Approximate values from a learned model for known or invented materials.

HfIrAs in F-43m, (100) surface | ML-DFT-r2SCAN | work function Φ: 3.98 eV